Machine-learning estimates, not calculations

Compound  Symmetry  System  Theory  Remark  Result
zinc-blende InP  F-43m  Mg on In's site next to interstitial vanadium (V, which isn't a vacancy)  ML-estimated HSE06  shallow levels aren't counted  (+1/0) CTL above the VBM 1.02 eV
o-HfO2  Pca21  N atom occupying an O site paired with substitutional Sn on the Hf sublattice  estimated HSE06  shallow levels aren't counted  transition level above valence band (+2/+1) 1.75 eV
cassiterite (SnO2)  -  interstitial Co beside substitutional Ta on the Sn sublattice  surrogate HSE06  shallow levels aren't counted  +4/+3 ionization level above the VBM 0.31 eV
ZrSiO4  I41/amd  complex of Re at a Si site and a Li atom at an interstitial site  ML-predicted HSE06  shallow levels aren't counted  0/-1 level, VBM-referenced 5.39 eV
beta-Ga2O3  -  single K atom replacing Ga as a nearest neighbour of W on the Ga sublattice  surrogate HSE06  shallow levels aren't counted  thermodynamic charge transition level (0/-1) from the valence band 3.11 eV
fcc Pt  -  B substituting Pt and migrating via a Pt vacancy  surrogate r2SCAN  -  hopping barrier for long-range diffusion 0.95 eV
bulk hexagonal BN  -  As on N's site next to Cl on N's site  surrogate HSE06  shallow levels aren't counted  transition level below conduction band (+1/0) 1.57 eV
4H-SiC  -  La on C's site next to interstitial Na  ML-estimated HSE06  -  complex binding energy with E_F at the valence band's top -0.54 eV
MgO  -  Re_Mg–V_Mg complex in charge state -1, rock-salt  ML-r2SCAN  -  migration barrier 3.15 eV
fluorite CaF2  -  F vacancy paired with substitutional P on the Ca site at nearest-neighbour distance  estimated HSE06  -  charge-neutral pair binding energy 2.76 eV
InGaZnO4  P2/m  La-on-In substitution adjacent to one O atom in an interstitial position, an ordered alloy  estimated HSE06  shallow levels aren't counted  0/-2 ionization level above the VBM 2.62 eV
wurtzite AlN  -  S occupying one N site as a nearest neighbour of the C_i defect  ML-predicted HSE06  -  binding energy (positive if they attract) (S_N(+1) + C_i(+1) → S_N–C_i(+2)) -0.67 eV
bixbyite In2O3  Ia-3  single Al atom replacing In and Mo at a site normally held by In on neighbouring sites  ML-HSE06  shallow levels aren't counted  transition level above valence band (+2/+1) 2.43 eV
corundum (Al2O3)  -  complex of Na at an Al site and Zn in place of one Al atom  surrogate HSE06  shallow levels aren't counted  ε(-2/-3) referenced to the valence band edge 2.41 eV
sinoite (Si2N2O)  -  Se_O-V_O pair  surrogate HSE06  shallow levels aren't counted  transition level above valence band (+2/0) 1.38 eV
Hf0.5Zr0.5O2 in hafnia's polar orthorhombic form, with Hf and Zr in alternate (001) planes  -  Na_Zr-C_i pair  ML-HSE06  -  binding energy when E_F lies at mid-gap 3.39 eV
zinc-blende AlAs  F-43m  Mo_Al-S_As complex  estimated HSE06  -  binding energy (positive if they attract) (between neutral defects) 1.26 eV
rutile (TiO2)  -  complex of a F_O substitution and Mn replacing a Ti atom  ML-estimated HSE06  shallow levels aren't counted  position of the +3/+2 level above the VBM 0.27 eV
α-BeO  -  substitutional Sr on the Be site paired with substitutional As on the O site at nearest-neighbour distance  surrogate HSE06  -  fixed-charge binding energy for As_O(0) + Sr_Be(0) → As_O–Sr_Be(0) 0.84 eV
wurtzite GaN  P63mc  substitutional S on the N sublattice beside Ba replacing a Ga atom  ML-estimated HSE06  -  binding energy (positive if they attract) (Ba_Ga(-1) + S_N(+1) → Ba_Ga–S_N(0)) 0.52 eV
wurtzite ZnO  -  Mg on Zn's site next to interstitial F  ML-HSE06  -  energy released by the reaction Mg_Zn(0) + F_i(-1) → Mg_Zn–F_i(-1) 0.3 eV
WSe2  P63/mmc  Ga migration by the interstitial mechanism, bulk 2H, charge +1  ML-predicted r2SCAN  -  long-range migration barrier 1.37 eV
alpha-Ge  -  W_Ge-Na_i complex  ML-predicted HSE06  shallow levels aren't counted  CBM-referenced depth of ε(+3/+2) 0.7 eV
bulk 2H-MoS2  -  Nb_Mo substitutional defect and one Ag atom in place of a host Mo atom side by side  estimated HSE06  shallow levels aren't counted  ε(-1/-2) referenced to the valence band edge 0.83 eV
GaAs  F-43m  interstitial Fe atoms carrying total charge 0, zinc-blende  ML-estimated r2SCAN  -  activation energy for migration 0.56 eV
monoclinic ZrO2  -  S_O substitution beside a Ga atom occupying a Zr site  ML-estimated HSE06  shallow levels aren't counted  +5/+3 level, VBM-referenced 1.04 eV
zinc-blende SiGe  -  single P atom replacing Si next to the Sr-on-Ge substitution, an ordered alloy  estimated HSE06  shallow levels aren't counted  ε(0/-1) − E_V 0.5 eV
low quartz (SiO2)  -  extra, interstitial carbon atom beside hafnium replacing a silicon atom  estimated HSE06  -  neutral complex dissociation energy 0.7 eV
TiSi2  Fddd  Sc hopping via vacancies, C54, on Ti's site, paired with a vacancy of Ti  ML-predicted r2SCAN  -  migration barrier 3.9 eV
rhombohedral LaAlO3  R-3c  Sn on La's site next to interstitial La  ML-predicted HSE06  -  binding energy evaluated at the valence band's top 0.26 eV
diamond cubic Si  Fd-3m  In on Si's site next to Zr on Si's site  ML-HSE06  -  binding energy (Fermi level at the conduction band's bottom) -0.02 eV
bixbyite Y2O3  -  Mg_Y-Fe_i complex  ML-estimated HSE06  -  binding energy of the -1 complex 0.35 eV